crystal  symmetry  theory  result
Pa<sub>3</sub>Cs<sub>3</sub>As<sub>2</sub>P<sub>4</sub>  C2  ML-DFT (r2SCAN)  theoretical density 5.77 g/cc
NiTeO  P3m1  ML-r2SCAN+rVV10  smallest eigenvalue of the unscreened plasma frequency tensor 2.56 eV